Machine-learning estimates, not calculations

Hf₂Si (001)/Zr (101̄0) junction / ML-r2SCAN+rVV10 / work per unit area to separate the interface into two free surfaces 3.6 J/m^2
MnPd (110)/AgAlSe₂ (110) junction / ML-r2SCAN+rVV10 (remark: this method failed a lab check: work of separation) / work per unit area to separate the interface into two free surfaces 1.5 J/m^2
Sc₂O₂S (0001)/InSe (0001) (P6₃/mmc) junction / ML-r2SCAN+rVV10 / work per unit area to separate the interface into two free surfaces 0.23 J/m^2
Al (111) coating on Pd-terminated PdCoO₂ (0001) (delafossite structure) / ML-r2SCAN+rVV10 (remark: this method has passed no lab check, and failed one on pairs that react) / reversible work per unit area to separate the interface into two free surfaces 5.27 J/m^2
Fm-3m PtSn2(110) on Fddd BaAu2P4(001) / ML-r2SCAN+rVV10 (remark: this method failed a lab check: work of separation) / work per unit area to separate the interface into two free surfaces 1.22 J/m^2
BaAg₅ (0001)/Sb (0001) junction / ML-r2SCAN+rVV10 / work per unit area to separate the interface into two free surfaces 0.92 J/m^2
Pd₂Si (0001)/HfSe₂ (0001) junction / ML-r2SCAN+rVV10 (remark: this method failed a lab check: work of separation) / work per unit area to separate the interface into two free surfaces 0.95 J/m^2
NiB (111)/ZnTe (110) junction / ML-r2SCAN+rVV10 (remark: this method failed a lab check: work of separation) / work per unit area to separate the interface into two free surfaces 0.77 J/m^2
δ-NbN (100)/RbIO₃ (112̄0) junction / ML-r2SCAN+rVV10 (remark: this method failed a lab check: work of separation) / work per unit area to separate the interface into two free surfaces 1.23 J/m^2
tetragonal HfO₂ (101)/RbLaO₂ (0001) junction / ML-r2SCAN+rVV10 / work per unit area to separate the interface into two free surfaces 0.32 J/m^2
δ-NbN (100)/GaO₂H (100) junction / ML-r2SCAN+rVV10 (remark: this method failed a lab check: work of separation) / work per unit area to separate the interface into two free surfaces 0.91 J/m^2
HfSe₃ (001)/SrTiO₃ (100) junction / ML-r2SCAN+rVV10 / work per unit area to separate the interface into two free surfaces 0.43 J/m^2
FeNi₃ (110)/rhombohedral Al₂O₃ (011̄2) junction / ML-r2SCAN+rVV10 (remark: this method failed a lab check: work of separation) / work per unit area to separate the interface into two free surfaces 1.71 J/m^2
Ni₂B (211)/WC (101̄1) junction / ML-r2SCAN+rVV10 / work per unit area to separate the interface into two free surfaces 4.79 J/m^2
TiPtGe (110)/IrAs₃ (110) junction / ML-r2SCAN+rVV10 / work per unit area to separate the interface into two free surfaces 2.9 J/m^2
P4/mmm MnGa(001) on Pm-3m VIr3(110) / ML-r2SCAN+rVV10 / work per unit area to separate the interface into two free surfaces 5.36 J/m^2
TaN (101̄0) (P6̄m2)/hexagonal ZnS (101̄0) junction / ML-r2SCAN+rVV10 (remark: this method failed a lab check: work of separation) / work per unit area to separate the interface into two free surfaces 0.44 J/m^2
ZnTiO₃ (0001)/SrO (100) junction / ML-r2SCAN+rVV10 / work per unit area to separate the interface into two free surfaces 1.25 J/m^2
Pm-3m ScAl3(111) on R-3c InF3(11-20) / ML-r2SCAN+rVV10 (remark: this method failed a lab check: work of separation) / work per unit area to separate the interface into two free surfaces 1.93 J/m^2
YB₁₂ (111)/YMg (100) junction / ML-r2SCAN+rVV10 / work per unit area to separate the interface into two free surfaces 4.32 J/m^2
I4/mcm Cr5B3(001) on Pm-3m VIr3(100) / ML-r2SCAN+rVV10 / work per unit area to separate the interface into two free surfaces 7.18 J/m^2
CoPt (101)/YFeO₃ (110) junction / ML-r2SCAN+rVV10 (remark: this method failed a lab check: work of separation) / work per unit area to separate the interface into two free surfaces 1.25 J/m^2
Pmmn TaNi3(010) on Fd-3m LiZn(110) / ML-r2SCAN+rVV10 / work per unit area to separate the interface into two free surfaces 3.23 J/m^2
SrZn₂As₂ (0001)/Ge₂As₂Te₅ (0001) junction / ML-r2SCAN+rVV10 / work per unit area to separate the interface into two free surfaces 0.57 J/m^2